Within ML-PBEsol, trigonal Y15VGa4C4 in P3m1 is found to have a predicted VBM–CBM gap of 0.00 eV. tetragonal CrTiMoO6 in P4_2nm was studied in ML-r²SCAN+U, where its predicted VBM–CBM gap equals 1.01 eV.